Machine-learning estimates, not calculations

ML-r2SCAN+rVV10 run on I-43d Y2C3(110) on P4/mmm TiAl(001) finished: work of separation per unit area = 2.63 J/m2
ML-r2SCAN+rVV10 run on orthorhombic TaNi₃(100)/tetragonal Ni₂B(101) interface finished: work of separation per unit area = 4.51 J/m2
ML-r2SCAN+rVV10 run on cubic ThO₂(111)/trigonal La₂O₃(011̄1) interface finished: work of separation per unit area = 1.49 J/m2
ML-r2SCAN+rVV10 run on tetragonal TaBO₄(110)/monoclinic CaGa₄O₇(100) interface finished: work of separation per unit area = 1.78 J/m2
ML-r2SCAN+rVV10 run on P4/nmm ZrSiS(001) on R3m GeTe(11-20) (remark: this method failed a lab check: work of separation) finished: work of separation per unit area = 0.39 J/m2
ML-r2SCAN+rVV10 run on hexagonal SrAg₅(0001)/monoclinic ZnWO₄(110) interface (remark: this method failed a lab check: work of separation) finished: work of separation per unit area = 1.51 J/m2
ML-r2SCAN+rVV10 run on Fm-3m Ir(111) on P6/mmm YB2(10-11) finished: work of separation per unit area = 4.31 J/m2
ML-r2SCAN+rVV10 run on hexagonal Ru₇B₃(0001)/rhombohedral Sb₂Te₃(0001) interface (remark: this method failed a lab check: work of separation) finished: work of separation per unit area = 2.72 J/m2
ML-r2SCAN+rVV10 run on cubic Si(110)/cubic LiH(100) interface finished: work of separation per unit area = 0.43 J/m2
ML-r2SCAN+rVV10 run on tetragonal NbTe₄(111)/hexagonal YCo₅(112̄1) interface finished: work of separation per unit area = 2.3 J/m2
ML-r2SCAN+rVV10 run on hexagonal La(0001)/tetragonal In(110) interface finished: work of separation per unit area = 2.04 J/m2
ML-r2SCAN+rVV10 run on cubic Bi₂Ir₂O₇(111)/cubic HoHg(100) interface finished: work of separation per unit area = 5.07 J/m2
ML-r2SCAN+rVV10 run on Pm-3m HfRu(111) on P4/nmm BaHBr(001) (remark: this method failed a lab check: work of separation) finished: work of separation per unit area = 0.8 J/m2
ML-r2SCAN+rVV10 run on tetragonal TiGa₃(112)/orthorhombic Cd₂GeAs₄(001) interface (remark: this method failed a lab check: work of separation) finished: work of separation per unit area = 1.26 J/m2
ML-r2SCAN+rVV10 run on hexagonal La(0001)/cubic HfC(100) interface finished: work of separation per unit area = 2.2 J/m2
ML-r2SCAN+rVV10 run on Fm-3m Pt(110) on Pnma CaSnO3(001) (remark: this method failed a lab check: work of separation) finished: work of separation per unit area = 2.25 J/m2
ML-r2SCAN+rVV10 run on hexagonal Ru(0001)/tetragonal NiF₂(110) interface (remark: this method failed a lab check: work of separation) finished: work of separation per unit area = 1.02 J/m2
ML-r2SCAN+rVV10 run on Fm-3m LaMg3(111) on P42/mnm TiO2(100) (remark: this method failed a lab check: work of separation) finished: work of separation per unit area = 1.95 J/m2
ML-r2SCAN+rVV10 run on cubic TmTl(111)/cubic Ti₃AlN(111) interface finished: work of separation per unit area = 2.69 J/m2
ML-r2SCAN+rVV10 run on hexagonal TaB₂(0001)/tetragonal CuGaS₂(101) interface (remark: this method failed a lab check: work of separation) finished: work of separation per unit area = 2.65 J/m2
ML-r2SCAN+rVV10 run on cubic Rh(100)/tetragonal Ba₃SiO₅(001) interface (remark: this method failed a lab check: work of separation) finished: work of separation per unit area = 1.32 J/m2
ML-r2SCAN+rVV10 run on cubic Pt(100)/hexagonal ScAl₃C₃(0001) interface (remark: this method failed a lab check: work of separation) finished: work of separation per unit area = 3.2 J/m2
ML-r2SCAN+rVV10 run on tetragonal CdSnAs₂(110)/cubic TiNiSn(110) interface finished: work of separation per unit area = 2.43 J/m2
ML-r2SCAN+rVV10 run on cubic HfIr₃(100)/tetragonal PaAs₂(001) interface finished: work of separation per unit area = 4.88 J/m2